Surrogate-model predictions

beta-gallia, F_O–P_Ga pair by surrogate hybrid DFT (HSE06) → complex binding energy (> 0 is attractive) for neutral pair from neutral constituents 0.55 eV
monoclinic hafnium dioxide (space group #14), C_Hf–Cu_i pair by ML-predicted hybrid DFT (HSE06) → complex binding energy (> 0 is attractive) for C_Hf^{2-} + Cu_i^{+} → (C_Hf-Cu_i)^{-} 2.67 eV
wurtzite gallium(III) nitride, C_Ga–Cl_i pair by estimated hybrid DFT (HSE06) → complex binding energy (> 0 is attractive) for neutral pair from neutral constituents 3.02 eV
HfZrO4 (space group Pc), interstitial Co next to interstitial Cu, an ordered alloy by estimated hybrid DFT (HSE06) → complex binding energy (> 0 is attractive) for Co_i^{3+} + Cu_i^{2+} → (Co_i-Cu_i)^{5+} -0.72 eV
4H-carborundum, As_Si–Cu_Si pair by surrogate hybrid DFT (HSE06) → complex binding energy (> 0 is attractive) for neutral pair from neutral constituents 3.09 eV
theta-aluminium oxide, As_Al–V_O pair by surrogate hybrid DFT (HSE06) → complex binding energy (> 0 is attractive) for neutral pair from neutral constituents 1.59 eV
diamond cubic elemental silicon (space group #227), Si self-interstitial paired with a vanadium interstitial defect by surrogate hybrid DFT (HSE06) → complex binding energy (> 0 is attractive) for Fermi level at the valence band maximum 0.51 eV
cubic diamond (carbon), B_C–Y_C pair by ML-estimated hybrid DFT (HSE06) → complex binding energy (> 0 is attractive) for neutral pair from neutral constituents 3.55 eV
wurtzite aluminium nitride, Be_Al–C_i pair by ML-estimated hybrid DFT (HSE06) → complex binding energy (> 0 is attractive) for neutral pair from neutral constituents 3.34 eV
wurtzite ZnO (space group P63mc), In on Zn's site next to Nb on Zn's site by estimated hybrid DFT (HSE06) → complex binding energy (> 0 is attractive) for In_Zn^{+} + Nb_Zn^{+} → (In_Zn-Nb_Zn)^{2+} -0.4 eV
quartz (silicon dioxide) (space group #154), Cu_Si–V_O pair by estimated hybrid DFT (HSE06) → complex binding energy (> 0 is attractive) for Cu_Si^{2-} + V_O^{0} → (Cu_Si-V_O)^{2-} 2.71 eV